These calculated values have been blurred a little, so none is exact.

With exchange and correlation described by approximate dielectric-dependent hybrid with spin–orbit coupling, the valence band offset ΔEv (positive if lower in β-In0.25Ga1.75O3) for the β-AlIn0.25Ga0.75O3–β-In0.25Ga1.75O3 heterointerface, (001) orientation, at the in-plane lattice constant of β-Ga2O3 (remark: this method failed a lab check: barrier for holes) is about 0.06 eV.
The short answer is that the approximate r²SCAN energy barrier for three-dimensional migration for Cu-vacancy-assisted migration of Cu-site Re in Cu (remark: The lowest form has the vacancy as far from the guest as the definition allows, so they may repel, and be kept together only by the definition) is 1.26 eV.
Within the approximate HSE approximation, the (0/+1) CTL below the CBM for the Ga_As–V_As pair in GaAs (remark: Ga_As–v_As can rearrange into a lower defect) takes the value 0.2 eV.
Property: E_seg per defect; system: the Mo Σ3(112) grain boundary with S substituted at the loose site; approximate r²SCAN value: about -1.37 eV.
Approximate r²SCAN | La-vacancy-assisted migration of La-site Al in La2O3 (P-3m1, No. 164, hexagonal, charge state -3) (remark: The lowest form's or the saddle's largest moves, in the smaller cell and then in HSE06, add up to over 0.8 Å, so HSE06's value is less sure) | maximum E_saddle among steps that move the dopant | about 1.46 eV
If approximate HSE is used for the N_O–N_O pair in rhombohedral AlLaO3, the resulting (+3/+4) CTL below the CBM is about 4.53 eV.
We report the approximate HSE binding energy of the complex (positive = bound) for neutral defects for the Na_Cu–Na_Cu pair in Cu2O (Pn-3m, No. 224) as about 0.5 eV.
Going by approximate r²SCAN+rVV10 with HSE06 band edges, the conduction band offset ΔEc (positive if lower in Bi12GeO20) for I-42m Zr3GeO8(001) on I23 Bi12GeO20(100) should be about 1.73 eV.
According to approximate HSE, the (−4/−3) CTL above the VBM for the F_O–V_La pair in hexagonal La2O3 (P-3m1, No. 164) (remark: F_O–v_La can rearrange into a lower defect) equals 5.17 eV.
The work of separation per unit area that approximate r²SCAN+rVV10 assigns to a film of cubic PtIn2(110) on cubic GaSb(110) (remark: this method failed a lab check: work of separation) is 1.2 J/m².
The short answer is that the approximate r²SCAN segregation energy at the most favourable site for N solute in Ta at 600 K is -0.8 eV.
Approximate HSE predicts the interfacial segregation energy relative to bulk Al0.25Ga0.75As for interstitial Cu at the Al0.25Ga0.75As/GaAs(001) interface (1.56 x 10^14 cm^-2) to be about 0.01 eV.
Our approximate HSE estimate of the binding energy of the complex (positive = bound) for Fermi level at the valence band maximum for the Hf_Si–Cu_i pair in quartz (SiO2) (P3_221, No. 154) is about 0.9 eV.
Evaluating the solute-vacancy binding energy (positive = attractive) for Nb-vacancy-assisted migration of Nb-site Mo in Nb with approximate r²SCAN gives 0.16 eV.
